Output of a DFT surrogate.

With ML-r²SCAN+rVV10 with HSE06 band edges, we obtain for monolayer MoSe2 on Rh(100) (remark: this method failed a lab check) an electron barrier of 0.9 eV.